Values estimated by a neural network for possibly hypothetical materials (not first-principles results)

Formula  Space group  Case  Functional  Work function [eV]
FeCr2O4 (iron(II) chromite)  C2/m, no. 12  (111) surface  ML-r²SCAN  4.05
CaRuPdGe2  I-4m2  (100) surface  ML-r²SCAN  4.02
Ti2C (dititanium carbide)  Pbcn, no. 60  (221) surface  ML-r²SCAN  3.51
Mg2PtGa  Fm-3m, no. 225  (211) surface  ML-r²SCAN  3.77